Estimated by a model fitted to DFT

monoclinic HfO2 [P21/c], Na-on-Hf substitution immediately neighbouring an empty Hf lattice site
functional: ML-HSE06
remark: shallow levels aren't counted
-5/-7 level, VBM-referenced: 2.91 eV

4H-SiC, nearest-neighbour configuration of the Ag_Si substitutional defect and a single As atom replacing Si
functional: ML-predicted HSE06
fixed-charge binding energy for Ag_Si(-2) + As_Si(+1) → Ag_Si–As_Si(-1): 0.92 eV

cubic BN, O_N-Cl_i pair
functional: estimated HSE06
binding energy associated with O_N(+1) + Cl_i(-1) → O_N–Cl_i(0): 2.61 eV

InGaZnO4 [P2/m], As on Zn's site next to interstitial Na, an ordered alloy
functional: ML-predicted HSE06
binding energy (positive if they attract) (between neutral defects): -0.24 eV

GaP, Se_int, q = +1, zinc-blende
functional: surrogate r2SCAN
kinetic barrier to long-range diffusion: 1.18 eV

wurtzite AlN [P63mc], complex of boron on the aluminum site and substitutional carbon on the aluminum sublattice
functional: ML-estimated HSE06
remark: shallow levels aren't counted
transition level below conduction band (-1/-3): 0.54 eV

α-Al2O3, Zn replacing an Al atom beside O in place of one Al atom
functional: estimated HSE06
E_B (neutral): 2.99 eV

2H-tungsten disulphide [P63/mmc, no. 194], defect pair of a Si-for-W substitution and a vanadium interstitial defect
functional: ML-estimated DFT-HSE06
binding energy (positive if they attract) (Si_W(-2) + vanadium_i(+1) → Si_W–vanadium_i(-1)): 1.74 eV

ZB GaAs, one Li atom in an interstitial position and Nb on the Ga sublattice on neighbouring sites
functional: ML-estimated HSE06
energy gain upon Nb_Ga(+1) + Li_i(+1) → Nb_Ga–Li_i(+2): -0.22 eV

alpha-GaN, single C atom replacing N and Na occupying one Ga site on neighbouring sites
functional: ML-estimated HSE06
binding energy in the neutral charge state: 1.19 eV

zinc-blende InP, Ni occupying one In site in the first coordination shell of a vacancy on the P sublattice
functional: estimated HSE06
fixed-charge binding energy for Ni_In(-1) + v_P(+1) → Ni_In–v_P(0): 0.87 eV

rutile GeO2 [P42/mnm], nearest-neighbor pair of Sb at a Ge site and P in place of one O atom
functional: ML-estimated HSE06
binding energy (positive if they attract) (Fermi level at mid-gap): 0.35 eV

zincite (ZnO), carbon at an oxygen site next to cadmium in place of one zinc atom
functional: estimated HSE06
binding energy of the neutral pair: 0.23 eV

diamond-cubic Ge [No. 227], vanadium interstitial paired with the Be interstitial
functional: surrogate hybrid DFT (HSE06)
pairing energy (positive = bound) for Be_i (q = 0) + vanadium_i (q = 0) → (Be_i-vanadium_i) (q = 0): 1.11 eV

cubic CaF2, Sn on the Ca sublattice next to one Ti atom in place of a host Ca atom
functional: estimated HSE06
equilibrium binding energy at the conduction band's bottom: 0.57 eV

zinc-blende ZnSe [F-43m], complex of Hf replacing a Zn atom and interstitial Fe
functional: ML-estimated HSE06
binding energy of the pair in charge state +2: 0.22 eV